Estimates, from a fitted model

Columns: ML-estimated ε_∞; ML-estimated Debye temperature [K]
Sr3Bi1.06N0.97O0.01S0.04 is 9, 258
Al2B2MgO7 is 2.7, 891
HgFe2S4 is 9, 219
PdBr is 7.5, 158
LaTaS4 is 9, 266
As0.4P3.6Ag2O11 is 2.7, 356
Ca2PCN4 is 3.8, 470
Sn9BN13 is 6.3, 470
Sr6TiIr2O12 is 5.1, 375
HgBO2 is 3.7, 210
Sc0.064Al0.576In0.13Ga0.23N is 4.7, 677
SCl2 is 3.8, 153
Rb3Zn2Cl7 is 2.6, 180
K18Gd4Cu3O18 is 3.3, 304
Mg0.01Cu0.99Cl is 3.6, 180
Fe0.828Cr0.092O is 6.3, 478
CeO16Se4Zn2 is 3.2, 308
KLiGeS2 is 4.6, 261
La4Ag3AsPb4O18 is 4.7, 290
Dy2Zr2O7 pyrochlore is 4.2, 515
Nd2PdCoO6 is 6.5, 376
AsF3 (P21/c) is 2.3, 191
Zr3Ru4Bi4 is 24, 242
CsZnF3 is 2.2, 272